Estimated by a model fitted to DFT

At the ML-HSE06 level, V_O-mediated Te_O diffusion in θ-alumina (q = 0) shows a migration barrier of 4.45 eV.
According to ML-predicted HSE06, a cobalt–molybdenum defect pair (Coᵢ–Mo_Ga) in β-gallium oxide [C2/m, monoclinic] has a binding energy (Fermi level at the host's own trapped hole's level, positive if bound) of -2.49 eV.
According to surrogate HSE06, a niobium–fluorine defect pair (Nb_Ga–F_N) in wurtzite gallium nitride (remark: shallow levels aren't counted) has a (+1/+2) double donor level above the valence band of 2.35 eV.
According to ML-predicted HSE06, a phosphorus–lithium defect pair (P_Si–Li_Zr) in zircon-type ZrSiO₄ has a binding energy ((Li_Zr–P_Si)⁺² formed from Li_Zr⁺¹ + P_Si⁺¹, positive if bound) of 0.01 eV.